Estimated by a model fitted to DFT

NbIr (101) on lutetium niobate (110)
functional: surrogate r²SCAN+rVV10
remark: this method failed a lab check: work of separation
work of separation: 1.96 J/m²